Bi3Sb11Te (space group P-1)
functional: ML-r²SCAN+rVV10
compression modulus: 34.4 GPa